Al2As4Ba2Ca (space group C2/m), Al-site Co by ML-r²SCAN+rVV10 with HSE06 band edges (remark: further charges may be stable) → (0/-) defect level above the top of the valence band 0.19 eV